# Predictions of a model fitted to DFT

| formula | symmetry | system | functional | result |
|---|---|---|---|---|
| SnHgS2 | P3m1, No. 156 | - | ML-r2SCAN shifted to the HSE06 gap | threshold energy for direct absorption of 1 per micrometer 1.46 eV |
| GaInZnTe2Se2 | P21, No. 4 | 300 K | ML-r2SCAN+rVV10 | mode-heat-capacity-weighted average anharmonic linewidth as a percentage of frequency 1.09 |
| SrAg2PdS4 | I222 | - | ML-r2SCAN+rVV10 | Young's modulus 46.1 GPa |
| AlHg2CuTe4 | C2221, No. 20 | - | ML-r2SCAN+rVV10 | minimum lattice thermal conductivity κ_min 0.375 W/mK |